Rough figures, taken from calculations and perturbed at random

Task: estimate the approximate HSE06 result for N at the P position complexed with a P vacancy (N(P)–V(P)) in zinc-blende indium phosphide in F4̄3m.
Answer: charge-state transition level (+/-) referenced to the VBM 1.23 eV

Task: estimate the approximate HSE06 result for Si at the Al position complexed with an O vacancy (Si(Al)–V(O)) in theta-aluminum oxide.
Answer: charge-state transition level (0/-) referenced to the VBM 6.07 eV